Estimated by a model fitted to DFT

F migration by the vacancy mechanism in CoSi2 (Fm-3m) (fluorite-type, on Co's site, paired with a vacancy of Co) was studied in surrogate r2SCAN meta-GGA, where its migration barrier equals 2.97 eV.

The (As_C + K_i) complex in diamond (C) was studied in ML-predicted HSE06 hybrid DFT (remark: shallow levels aren't counted), where its ε(+/0) − E_v equals 4.14 eV.

Ba on Ca's site next to Ga on Ca's site in CaF2 (Fm-3m) was studied in ML-estimated HSE06 hybrid DFT (remark: shallow levels aren't counted), where its E_c − ε(2+/+) equals 8.72 eV.

The (Sc_Si + Y_Si) complex in Si2N2O (Cmc21) was studied in surrogate HSE06 hybrid DFT (remark: shallow levels aren't counted), where its ε(+/0) − E_v equals 0.53 eV.

The Si–vacancy pair moving on the O sublattice in tetragonal ZrO2 (2+ charge state) was studied in estimated HSE06 hybrid DFT, where its migration barrier equals 1.79 eV.

Within surrogate HSE06 hybrid DFT, the (Ga_O + H_i) complex in ordered Hf0.5Zr0.5O2 (Pc) (ordered mixed crystal) is found to have a binding energy (energy released on pairing) for Ga_O′ + H_i^{•} ⇌ (Ga_O-H_i)^{×} of 0.91 eV.

Pt hopping between interstitial positions in zinc-blende BAs (neutral charge state) was studied in ML-estimated HSE06 hybrid DFT, where its migration barrier equals 1.21 eV.

Within surrogate HSE06 hybrid DFT, the (As_In + V_In) complex in zinc-blende InP (F-43m) is found to have a binding energy (energy released on pairing) for As_In^{••} + V_In′ ⇌ (As_In-V_In)^{•} of 1.01 eV.